A fitted model's guesses for possibly hypothetical materials (not first-principles results):

triclinic BeF$_{7}$Sb (P$\bar{1}$, No. 2) by ML-r2SCAN -> ΔE(VB1–VB2) 0.004 eV
monoclinic B$_{14}$Ba$_{11}$Bi$_{2}$O$_{43}$Ti$_{7}$ (C2/m, No. 12) by ML-r2SCAN+rVV10 -> ΔE(VB1–VB2) 0.028 eV
GeSb2Se6 (C2/c) by ML-r2SCAN+rVV10 -> ΔE(VB1–VB2) 0.091 eV
pyrite-type N$_{2}$Si by ML-r2SCAN+rVV10 -> ΔE(VB1–VB2) 0.004 eV
rhombohedral C$_{34}$H$_{22}$N$_{4}$O$_{8}$ (R$\bar{3}$m, No. 166) by ML-r2SCAN+rVV10 -> ΔE(VB1–VB2) 0.098 eV
tetragonal Cl$_{4}$CsMgRb (I4mm, No. 107) by ML-r2SCAN+rVV10 -> ΔE(VB1–VB2) 0.006 eV
orthorhombic ordered Cs$_{0.25}$Rb$_{0.5}$K$_{0.25}$Cl (Ibam, No. 72) by ML-r2SCAN+rVV10 -> ΔE(VB1–VB2) 0.001 eV
tetragonal CsF$_{10}$LaY$_{2}$ (I4/mmm, No. 139) by ML-r2SCAN+rVV10 -> ΔE(VB1–VB2) 0.003 eV